Estimates, from a fitted model

Each compound, then its ML-estimated Debye temperature [K]
Mn$_{0.3}$Ti$_{0.7}$B$_{1.97}$: 1047
BI$_{2.91}$Cl$_{0.09}$: 93.1
Au$_{0.12}$Pd$_{0.88}$Te$_{2}$: 207
O23 Ta9: 405
Ir1 O6 Sc1 Sr2: 442
Au1 Dy2 Ga2: 274
Sr2Mn2CuP1.4As0.6O2: 296
Pr2Sb5B4: 302
As1 Hf2 Ni1: 300
NdH0.9K0.1O2: 349
Pd1 Si5: 477
TaAlPd2: 207
Cd1 Ce1 Cu4: 263
Ni2Mo3C: 493
MnGa4As4Se: 282
Mn4 N12 P6 S1: 632
Mo2 Pd3 S6 Se4: 182
P1 Re3: 360
Ag2 Pt1 S1: 158
C1 Cd1 Co3: 415
C4 Ru1 Tm2: 414
Cu1 Dy2 S4: 268
Sb2 Tb1: 221
CaGa2H4O2F8 [C2/c]: 411
Cu$_{0.19}$La$_{0.81}$: 155
Al1 Nb1 Pt2: 213
La$_{3}$Co$_{2}$Ga$_{2}$N$_{2.871}$C$_{0.029}$: 320
SrCu3Ru4O12: 495
Re$_{0.7}$Mo$_{0.3}$ [P6$_{3}$/mmc, no. 194]: 362
Sc7S8: 460
Eu1 K1 Se4 Si1: 170
Ge3 Mn2 Ni3 O12: 537